Properties predicted by machine learning for materials that may not exist (not first-principles results).

lanthanum iridium arsenide LaIr4As3 (#123) | ML-DFT-r2SCAN | Young's modulus: 137 GPa
AlZnBO4 (Imma) | ML-DFT-r2SCAN | Young's modulus: 280 GPa